Calculated results with some random noise added

{"compound": "Y2O3", "space_group": "Ia-3", "system": "La migration by the vacancy mechanism, bixbyite, on Y's site, paired with a vacancy of Y, charge -3", "method": "approximate r²SCAN", "E_mig for 3D diffusion [eV]": 2.93}